These calculated values have been blurred a little, so none is exact.

The E_CBM - E(2-/3-) that approximate HSE06 assigns to Ga vacancy in β-Ga2O3 (C2/m) (remark: the host may rearrange around v_Ga(-2); v_Ga can rearrange into a lower defect) is about 2.16 eV.
Method: approximate HSE06; property: E_CBM - E(+/-); structure: a F atom occupying an O lattice site (F_O) in quartz (SiO2) (P3221, #154); value: about 2.5 eV.
Approximate HSE06 | the complex formed by In on a lattice site and Ge on a lattice site (In_Si–Ge_Si) in Si (remark: Ge_Si–In_Si(+1) may not be converged; Ge_Si–In_Si(0) may not be converged; at or just beyond a band edge in HSE06) | E_CBM - E(+/0) | 0.8 eV
For the complex formed by a Ge-site vacancy and a Sb atom occupying a Si lattice site (V_Ge–Sb_Si) in zinc-blende Si0.5Ge0.5 (compositionally ordered alloy) (remark: Sb_Si–v_Ge(-1) can rearrange into a lower defect; Sb_Si–v_Ge(-2) can rearrange into a lower defect; Sb_Si–v_Ge can rearrange into a lower defect), the E_CBM - E(-/2-) expected from approximate HSE06 is about 0.05 eV.
Evaluating the E_CBM - E(+/0) for Lu on Hf's site next to Si on Hf's site in monoclinic HfO2 (P21/c) (remark: the host may rearrange around Lu_Hf–Si_Hf(+1)) with approximate HSE06 gives about 5.40 eV.
For the complex formed by a Hf-site vacancy and a Si-on-Hf antisite defect (V_Hf–Si_Hf) in hafnon (HfSiO4), the E_CBM - E(-/2-) expected from approximate HSE06 is about 5.80 eV.
Going by approximate HSE06, the E_CBM - E(7+/5+) for In on Hf's site next to S on O's site in monoclinic HfO2 (P21/c) (remark: In_Hf–S_O(+7) may not be converged; In_Hf–S_O(+5) can rearrange into a lower defect; In_Hf–S_O(+5) may not be converged; a level of In_Hf–S_O may be missing) should be about 5.4 eV.
The entry for the complex formed by a Hf-site vacancy and a Si-on-Hf antisite defect (V_Hf–Si_Hf) in hafnon (HfSiO4) (remark: the host may rearrange around Si_Hf–v_Hf(+3); the host may rearrange around Si_Hf–v_Hf(+2)) records the approximate HSE06 E_CBM - E(3+/2+) as 7.01 eV.
For the complex formed by a Ga-site vacancy and a Si atom occupying an As lattice site (V_Ga–Si_As) in GaAs (remark: Si_As–v_Ga(0) can rearrange into a lower defect; Si_As–v_Ga can rearrange into a lower defect), approximate HSE06 gives the E_CBM - E(0/2-) as 0.7 eV.
The E_CBM - E(0/-) obtained with approximate HSE06 for the complex formed by a B-site vacancy and a Mg atom occupying a B lattice site (V_B–Mg_B) in BN (F-43m, #216) (remark: Mg_B–v_B(0) can rearrange into a lower defect; Mg_B–v_B can rearrange into a lower defect) is about 3.69 eV.
Applied to the complex formed by an Y atom occupying an Al lattice site and a Ge atom occupying an Al lattice site (Y_Al–Ge_Al) in alpha-Al2O3, approximate HSE06 gives the E_CBM - E(+/-) as 2.52 eV.
Modelling the complex formed by a Hf atom occupying a Zr lattice site and a C atom occupying an O lattice site (Hf_Zr–C_O) in monoclinic ZrO2 (P21/c, #14) with approximate HSE06, one finds that the E_CBM - E(4+/3+) is about 2.5 eV.
Within the approximate HSE06 approximation, the E_CBM - E(4+/3+) for the complex formed by a N atom occupying an O lattice site and a Lu atom occupying a Hf lattice site (N_O–Lu_Hf) in monoclinic HfO2 (remark: the host may rearrange around Lu_Hf–N_O(+4); the host may rearrange around Lu_Hf–N_O(+3)) takes the value 4.94 eV.
We consider the complex formed by a Ga atom occupying a Zr lattice site and an Al atom occupying a Zr lattice site (Ga_Zr–Al_Zr) in m-ZrO2, for which the approximate HSE06 E_CBM - E(0/2-) is 3.78 eV.
